Machine-learning estimates for known or invented materials (not calculations).

## trigonal RbK3(SeO4)2 (P-3m1, #164)
ML-DFT (r2SCAN) results
static dielectric constant: 8

## orthorhombic Sr2Sc6GeS12 (Pnma, #62)
ML-DFT (r2SCAN) results
static dielectric constant: 26

## orthorhombic K8Zn4Po4Ge3Pb3 (Cmcm, #63)
ML-DFT (r2SCAN) results
static dielectric constant: 18

## hexagonal Pr4AsTe3Cl3 (P63mc, #186)
ML-DFT (r2SCAN) results
static dielectric constant: 17

## monoclinic GaB2H3Se6 (P21, #4)
ML-B3LYP results
static dielectric constant: 5.9

## trigonal BaMg2Sb2 (P-3m1, #164)
ML-r²SCAN and r²SCAN+rVV10 results
static dielectric constant: 14

## monoclinic Na4CrPtO6 (C2, #5)
ML-r²SCAN+U, with HSE06's ε∞ results
static dielectric constant: 12

## Mn2GaAlSi2 (P4mm)
ML-HSEsol results
static dielectric constant: 43

## monoclinic VZn9SnMo4O23 (Pc, #7)
ML-DFT (r2SCAN) results
static dielectric constant: 22

## rhombohedral AcAg3Se3 (R-3, #148)
ML-DFT (r2SCAN) results
static dielectric constant: 15

## triclinic CrGeO4 (P-1, #2)
ML-HSEsol results
static dielectric constant: 21

## monoclinic NaNb(PO4)2 (C2/m, #12)
ML-DFT (r2SCAN) results
static dielectric constant: 11

## tetragonal Mn3Cr5Ge2P5O30 (P42nm, #102)
ML-r²SCAN+U and HSE06 results
static dielectric constant: 10

## orthorhombic In5As3Se3 (Pmm2, #25)
ML-r²SCAN and r²SCAN+rVV10 results
static dielectric constant: 13

## orthorhombic Sr2SiO4 (Pnma, #62)
ML-r²SCAN0 results
static dielectric constant: 8

## rhombohedral La5Y2Al7O21 (R3, #146)
ML-DFT (r2SCAN) results
static dielectric constant: 28

## SrGa2Ti3O10 (P-1)
ML-DFT (r2SCAN) results
static dielectric constant: 28

## rhombohedral KBO2 (R-3c, #167)
ML-DFT (r2SCAN) results
static dielectric constant: 5.7

## monoclinic BaGe2O4 (P21/c, #14)
ML-DFT (r2SCAN) results
static dielectric constant: 10

## rhombohedral Ca10Hf3Ga2Ge2O23 (R3m, #160)
ML-r²SCAN+U, with HSE06's ε∞ results
static dielectric constant: 15

## triclinic TlCsF6 (P-1, #2)
ML-PBEsol+U results
static dielectric constant: 7

## orthorhombic Ag2HgGeS4 (Pmn21, #31)
ML-r²SCAN+rVV10 results
static dielectric constant: 13

## hexagonal AgGaO2 (P63/mmc, #194)
ML-DFT (r2SCAN) results
static dielectric constant: 11

## orthorhombic Cs3PbCl5 (Pnma, #62)
ML-r²SCAN and r²SCAN+rVV10 results
static dielectric constant: 9

## tetragonal AgGaSe2 (I-42d, #122)
ML-DFT (r2SCAN) results
static dielectric constant: 11

## tetragonal NaAlTe2 (I-42d, #122)
ML-DFT (r2SCAN) results
static dielectric constant: 8

## K4SiO4 (P21/c)
ML-DFT (r2SCAN) results
static dielectric constant: 7

## tetragonal La2SeS2O2 (P41212, #92)
ML-HSE06+D3 results
static dielectric constant: 17

## K2Na2CdP2 (R-3m)
ML-DFT (r2SCAN) results
static dielectric constant: 9

## tetragonal Nb2Co2ScSb (I-42d, #122)
ML-DFT (r2SCAN) results
static dielectric constant: 35

## Y(NH3)Br3 (Fdd2)
ML-DFT (r2SCAN) results
static dielectric constant: 7

## monoclinic Ba3Ga11SbAs3P7 (P21/c, #14)
ML-DFT (r2SCAN) results
static dielectric constant: 18